crystal  symmetry  method  plasma frequency ω_p [eV]
Ba6AgSn  I4/mmm  ML-DFT (r2SCAN)  1.82